compound; functional; remark; ideal work of separation with unrelaxed surfaces [J/m2]
crystalline TcZr on amorphous HfO2; ML-r2SCAN; a learned potential made the glass; 3.65